README: all listed values are machine-learned estimates of what the stated method would give and should not be cited as calculations or measurements. Some random noise has been added.

Surrogate r2SCAN puts the dopant segregation energy (positive if the dopant prefers the semiconductor interior to every interface site) for In on Ge(110) with a single Mn interstitial at the interface (remark: an idealized interface) at -2.2 eV.
We consider interstitial Al at an interface site in the Ti5Ge3 (Mn5Si3 type)/Ge(001) stack (remark: an idealized interface), for which the surrogate r2SCAN dopant segregation energy (best interface site relative to the semiconductor interior, negative if the interface is preferred) is -3.04 eV.
For interstitial Cu at an interface site in the TiAl2/Si(001) stack (remark: an idealized interface), surrogate r2SCAN gives the segregation energy per dopant atom as -1.14 eV.
With the surrogate r2SCAN functional, the interfacial segregation energy for the Se-on-Ge substitution in the interfacial region of Cr (bcc)/Ge(001) (remark: an idealized interface) works out to about -2.4 eV.
The surrogate r2SCAN data give the dopant segregation energy (best interface site relative to the semiconductor interior, negative if the interface is preferred) for Al on a host lattice site at the interface that Ge(001) forms with amorphous TiZrO4 (remark: an idealized interface; a learned potential made the glass) as about -1.44 eV.
For a system consisting of substitutional Be at the interface of Ti2Ga3 (relaxed from COD 1522704) on Si(111) (remark: an idealized interface), the surrogate r2SCAN minimum segregation energy (interface minus semiconductor interior, at the most favourable site) is about -2.0 eV.
Density functional theory with surrogate r2SCAN puts the dopant segregation energy for the Zn_i defect at the junction of NbN (rock salt) and Si(001) (remark: an idealized interface) at -1.61 eV.
If you need the segregation energy (energy change on moving the dopant from inside the semiconductor to its most stable interface site) for interstitial Cu at the interface between CaGe and Si(110) (remark: an idealized interface), surrogate r2SCAN gives -1.4 eV.
The surrogate r2SCAN number for the energy of segregation (dopant at the optimal interface site minus dopant in the semiconductor) of substitutional Se on the Si site at the junction of Ru and Si(111) (remark: an idealized interface) is about -1.4 eV.
When the CoSi2/Si(110) heterointerface hosting Mg at a site normally held by Si (remark: an idealized interface) is treated with surrogate r2SCAN, the segregation energy is -2.1 eV.
Property: interfacial segregation energy (energy at the preferred interface site, taking the semiconductor interior as zero); system: one H atom in an interstitial position at the junction of Zr5Pb3 and Si(001) (remark: an idealized interface); surrogate r2SCAN value: -1.62 eV.
In surrogate r2SCAN, the segregation energy (final minus initial energy as the dopant leaves the semiconductor interior for the best interface site) associated with interstitial Au at the ZrGe/Ge(111) interface (remark: an idealized interface) is -1.6 eV.
The surrogate r2SCAN functional places the segregation energy (best interface site versus semiconductor bulk, negative values favour pile-up) for the Au interstitial at the interface between Fe3Si (D03) and Si(111) (remark: an idealized interface) at about -2.18 eV.
Based on surrogate r2SCAN, the segregation energy (negative when the best interface site is more stable than a site inside the semiconductor) for Te occupying one Si site placed at the VN-on-Si(110) interface (remark: an idealized interface) is estimated at about -1.6 eV.
